amorphous SiO2/HfO2 stack with an oxide layer whose cations are 75% praseodymium and 25% magnesium by ML-r²SCAN (remark: a learned potential made the glass; this method failed a lab check; the HfO2 is largely crystalline) → threshold shift -0.567 V
amorphous SiO2/HfO2 stack with an oxide layer whose cations are 75% promethium and 25% strontium by ML-r²SCAN (remark: a learned potential made the glass; this method failed a lab check; the HfO2 is largely crystalline) → threshold shift -0.748 V